Estimates, from a fitted model

Columns: ML-estimated maximum zone-centre phonon frequency [THz]; ML-estimated heat of formation [eV/atom]; ML-estimated bulk modulus B [GPa]; ML-estimated Debye characteristic temperature [K]
Si0.04Ge0.96 is 11.3 -0.03 75 369
Cd2AsCl is 7.25 -0.59 36 169
H2Ni is 35.3 0.01 140 589
SiNi4S6 is 15.9 -0.59 80 360
Pd3SbO4F3 is 22.1 -1.29 110 305
BaTbO2 is 10.6 -3.11 100 313
Sr0.7Eu0.3Ag0.95TeF is 7.74 -2.08 50 197
AgTe2Br is 5.03 -0.24 25 133